According to ML-HSE, the (102) surface of Sn₄Zn₃CdN₈ (P4̄, no. 81) (from the bulk band edges) has an ionization potential of 6.00 eV.

At the ML-r²SCAN+U level, the (110) surface of BiSrRbF₆ (Cm, no. 8) (from the bulk band edges) shows an ionization potential of 6.67 eV.

At the ML-r²SCAN level, the (110) surface of In₂CdO₄ (Fd3̄m, no. 227) (from the bulk band edges) shows an ionization potential of 6.47 eV.

According to ML-r²SCAN+rVV10, the (231) surface of ZnSr₂Sb₂ (Ibam, no. 72) (from the bulk band edges) has an ionization potential of 3.31 eV.

At the ML-HSE level, the (310) surface of AlPSe₄ (P4̄2c, no. 112) (from the bulk band edges) shows an ionization potential of 6.35 eV.

At the ML-r²SCAN level, the (100) surface of K₂LiN₃H₆ (P4₂/m, no. 84) (from the bulk band edges) shows an ionization potential of 3.38 eV.

According to ML-HSE, the (010) surface of Ru2Si3 (Pbcn) (from the bulk band edges) has an ionization potential of 4.90 eV.

At the ML-r²SCAN level, the (10-14) surface of CuCN2 (R-3m) (from the bulk band edges) shows an ionization potential of 5.47 eV.

At the ML-HSE level, the (10-1) surface of CsB3Se5 (P21/c) (from the bulk band edges) shows an ionization potential of 5.39 eV.

At the ML-r²SCAN level, the (213̄1) surface of SnSr₃N₃ (R3̄, no. 148) (from the bulk band edges) shows an ionization potential of 2.60 eV.

According to ML-HSE, the (100) surface of BiTeSe (C2/m) (from the bulk band edges) has an ionization potential of 5.09 eV.

According to ML-r²SCAN, the (101̄) surface of Ga₂Zn₃P₄ (C2/c, no. 15) (from the bulk band edges) has an ionization potential of 4.88 eV.

At the ML-HSE level, the (112̄0) surface of AlBiCl₆ (R3̄, no. 148) (from the bulk band edges) shows an ionization potential of 8.36 eV.

At the ML-r²SCAN level, the (010) surface of ScGaN2 (Pmc21) (from the bulk band edges) shows an ionization potential of 4.41 eV.

According to ML-HSE, the (0001) surface of LiNO₃ (R3̄c, no. 167) (from the bulk band edges) has an ionization potential of 7.66 eV.

According to ML-HSE, the (101̄) surface of Au₂CdF₁₂ (C2/c, no. 15) (from the bulk band edges) has an ionization potential of 11.36 eV.

According to ML-HSE, the (21̄1) surface of Mn₂Ba₂O₅ (P1, no. 1) (from the bulk band edges) has an ionization potential of 4.88 eV.

At the ML-HSE level, the (100) surface of AlLuO₃ perovskite (from the bulk band edges) shows an ionization potential of 7.84 eV.

At the ML-r²SCAN level, the (311̄) surface of MgSmBa₂N₃ (C2/c, no. 15) (from the bulk band edges) (remark: 4f levels left out) shows an ionization potential of 2.30 eV.

At the ML-r²SCAN level, the (112) surface of Ni₄O₃ (I4₁/amd, no. 141) (from the bulk band edges) shows an ionization potential of 4.81 eV.

According to ML-HSE, the (101̄0) surface of Ga₂CdZnTe₂S₃ (P6̄, no. 174) (from the bulk band edges) has an ionization potential of 5.90 eV.

According to ML-r²SCAN, the (1110) surface of Mg2Hg3SeS4 (I-4m2) (from the bulk band edges) has an ionization potential of 5.89 eV.

According to ML-r²SCAN+rVV10, the (001) surface of Ca₂SrSe₃ (Immm, no. 71) (from the bulk band edges) has an ionization potential of 4.75 eV.

According to ML-HSE, the (0001) surface of V₂AlNa₃O₈ (P3̄m1, no. 164) (from the bulk band edges) has an ionization potential of 7.28 eV.